La5Au4Si in P4/mmm; ML-DFT (r2SCAN); stiffness coefficient c33 99 GPa
CoNiSi in Pmc21; ML-DFT (r2SCAN); compressional wave velocity 6.66 km s⁻¹